Estimates for ideal, clean interfaces

## Mo3Te4(10-11) on a HfN(100) substrate
ML-r2SCAN+rVV10 results
work of separation: 1.59 J/m²

## rhombohedral LaAlO3(11-20) on a Cu2SiS3(010) substrate
ML-r2SCAN+rVV10 results
work of separation: 1.43 J/m²

## MoP(0001) on a ZnTe(110) substrate
ML-r2SCAN+rVV10 results
remark: this method failed a lab check: work of separation
work of separation: 2.44 J/m²

## Mo5Si3(101) on a TaSe3(001) substrate
ML-r2SCAN+rVV10 results
work of separation: 1.9 J/m²

## YZn(110) on a LaMg3(110) substrate
ML-r2SCAN+rVV10 results
work of separation: 1.83 J/m²

## P4/mmm TiAlN2(001) [rock salt (100)] on I-42m Ag2BaGeS4(001)
ML-r2SCAN+rVV10 results
remark: this method failed a lab check: work of separation
work of separation: 1.05 J/m²

## Y2C(0001) on a K2S(111) substrate
ML-r2SCAN+rVV10 results
remark: this method failed a lab check: work of separation
work of separation: 0.23 J/m²

## Ti(0001) on Bi2O3(010) (bismite structure)
ML-r2SCAN+rVV10 results
remark: this method failed a lab check: a work of adhesion's change between two substrates
work of separation: 3.57 J/m²

## ZrH2(101) on a Zr5Te4(110) substrate
ML-r2SCAN+rVV10 results
work of separation: 1.14 J/m²

## Cs2P3(100) on a Rh2O3(001) substrate
ML-r2SCAN+rVV10 results
work of separation: 1.07 J/m²

## Fe3Al(110) on a Rb2TeCl6(110) substrate
ML-r2SCAN+rVV10 results
remark: this method failed a lab check: work of separation
work of separation: 1.65 J/m²

## ZrB12(110) on a ScGe(001) substrate
ML-r2SCAN+rVV10 results
work of separation: 2.84 J/m²

## Ta(110) on a CsICl2(10-11) substrate
ML-r2SCAN+rVV10 results
remark: this method failed a lab check: work of separation
work of separation: 2.32 J/m²

## Hf(10-11) on an InGaAs2(100) [zincblende (110)] substrate
ML-r2SCAN+rVV10 results
remark: this method failed a lab check: work of separation
work of separation: 2.58 J/m²

## Pnma TiSi(110) on R-3 MnTiO3(10-14)
ML-r2SCAN+rVV10 results
remark: this method failed a lab check: work of separation
work of separation: 1.98 J/m²

## Pm-3m ScAl3(110) on Fm-3m Cs2TeCl6(110)
ML-r2SCAN+rVV10 results
remark: this method failed a lab check: work of separation
work of separation: 1 J/m²